Estimates for ideal, clean interfaces

1. P-3m1 SrMg2Bi2(0001) on P-3m1 BaMg2P2(0001): ML-predicted r²SCAN+rVV10 work of separation 0.8 J/m²
2. Fd-3m YRh2(111) on Im-3m Na(110): ML-predicted r²SCAN+rVV10 work of separation 1.3 J/m²